Surrogate-model predictions

{"compound": "α-Al2O3", "system": "As atom occupying an O site next to Ti on the Al site", "method": "ML-estimated HSE06", "binding energy (positive if they attract) (As_O(+5) + Ti_Al(+1) → As_O–Ti_Al(+6)) [eV]": -1.6}
{"compound": "crystalline InGaZnO4, with Ga and Zn ordered in rows", "system": "I on the O sublattice in the first coordination shell of the Cd_Zn substitutional defect", "method": "ML-predicted HSE06", "binding energy (attraction positive) for Cd_Zn(0) + I_O(+3) → Cd_Zn–I_O(+3) [eV]": 0.11}
{"compound": "monoclinic ZrO2", "space_group": "P21/c", "system": "nearest-neighbour pair of Cu at a site normally held by Zr and the C-on-Zr substitution", "method": "ML-estimated HSE06", "defect-pair binding energy for C_Zr(-2) + Cu_Zr(-3) → C_Zr–Cu_Zr(-5) [eV]": 0.05}
{"compound": "α-quartz SiO2", "system": "one Zn atom in place of a host Si atom and the Li_i defect on neighbouring sites", "method": "ML-predicted HSE06", "binding energy (positive if they attract) (Zn_Si(0) + Li_i(+1) → Zn_Si–Li_i(+1)) [eV]": 0.66}
{"compound": "Si-I", "system": "first-neighbour pair formed by Se occupying one Si site and the Mn interstitial", "method": "ML-predicted HSE06", "neutral-state association energy [eV]": 1.05}
{"compound": "bixbyite Sc2O3", "system": "nearest-neighbor pair of a beryllium atom at an interstitial site and silicon on the oxygen site", "method": "estimated HSE06", "binding energy of the pair in charge state +6 [eV]": -1.28}
{"compound": "bulk hexagonal BN", "system": "boron replacing a nitrogen atom next to phosphorus on the boron site", "method": "surrogate HSE06", "binding energy (positive if they attract) (B_N(0) + P_B(0) → B_N–P_B(0)) [eV]": 4.17}
{"compound": "CaF2", "space_group": "Fm-3m", "system": "Te on F's site next to Te on F's site", "method": "ML-HSE06", "neutral binding energy [eV]": 2.4}
{"compound": "monoclinic HfO2", "system": "W_Hf-Ni_i complex", "method": "surrogate HSE06", "complex binding energy with E_F at the host's own trapped hole's level [eV]": -3.33}
{"compound": "bixbyite In2O3", "system": "single C atom replacing In immediately neighbouring Sn occupying one In site", "method": "ML-predicted HSE06", "binding energy associated with C_In(+1) + Sn_In(+1) + e⁻ → C_In–Sn_In(+1) [eV]": 0.16}
{"compound": "cuprite Cu2O", "system": "nearest-neighbour pair of one Co atom in an interstitial position and Be substituting for Cu", "method": "estimated HSE06", "stabilization energy of the pair in Be_Cu(0) + Co_i(0) → Be_Cu–Co_i(0) [eV]": 1.02}
{"compound": "wurtzite GaN", "system": "complex of a Sc atom occupying a Ga site and Ta on the Ga site", "method": "ML-HSE06", "binding energy (positive if they attract) (Fermi level at mid-gap) [eV]": 0.17}
{"compound": "germanium", "system": "As at a Ge site next to a F atom occupying a Ge site", "method": "ML-predicted HSE06", "energy gain upon As_Ge(+1) + F_Ge(-1) + e⁻ → As_Ge–F_Ge(-1) [eV]": 1.41}
{"compound": "tetragonal SrTiO3", "space_group": "I4/mcm", "system": "K substituting for Ti paired with Si substituting for O", "method": "ML-predicted HSE06", "stabilization energy of the pair in K_Ti(-3) + Si_O(+2) → K_Ti–Si_O(-1) [eV]": 1.22}
{"compound": "zinc-blende InP", "system": "Mg at a site normally held by In adjacent to I at a site normally held by P", "method": "estimated HSE06", "Fermi-level-dependent binding energy at the valence band's top [eV]": 0.92}
{"compound": "wurtzite ZnO", "system": "P on Zn's site next to S on O's site", "method": "ML-HSE06", "binding energy for all-neutral constituents [eV]": 0.29}
{"compound": "beta-Ga2O3", "space_group": "C2/m", "system": "interstitial Ga directly beside Sr occupying one Ga site", "method": "ML-estimated HSE06", "binding energy (positive if they attract) (Sr_Ga(-1) + Ga_i(+3) → Sr_Ga–Ga_i(+2)) [eV]": 1.67}
{"compound": "HfZrO4", "space_group": "Pc", "system": "P on Zr's site next to W on Zr's site, an ordered alloy", "method": "ML-predicted HSE06", "binding energy, neutral complex from neutral partners [eV]": 0.37}
{"compound": "zinc-blende GaP", "system": "Li on the Ga site next to substitutional Te on the P sublattice", "method": "ML-HSE06", "binding energy (attraction positive) for Li_Ga(-1) + Te_P(+1) → Li_Ga–Te_P(0) [eV]": 0.93}
{"compound": "beta-Si3N4", "system": "interstitial O atom in the first coordination shell of the Li_Si substitutional defect", "method": "ML-estimated HSE06", "binding energy of the pair in charge state -5 [eV]": -1.85}
{"compound": "4H-SiC", "system": "B at a site normally held by C in the first coordination shell of the Hf_Si substitutional defect", "method": "estimated HSE06", "complex binding energy, B_C(-1) + Hf_Si(0) → B_C–Hf_Si(-1) [eV]": -0.15}
{"compound": "cubic Y2O3", "space_group": "Ia-3", "system": "Si replacing an Y atom beside a S_O substitution", "method": "ML-estimated HSE06", "charge-neutral pair binding energy [eV]": 1.28}
{"compound": "zinc-blende GaAs", "system": "nearest-neighbor pair of Re in place of one Ga atom and a Lu_Ga substitution", "method": "estimated HSE06", "charge-conserving binding energy for Lu_Ga(0) + Re_Ga(-1) → Lu_Ga–Re_Ga(-1) [eV]": 0.1}
{"compound": "rutile GeO2", "system": "nearest-neighbor pair of a Be interstitial and substitutional P on the O sublattice", "method": "ML-HSE06", "fixed-charge binding energy (q = +5) [eV]": -1.16}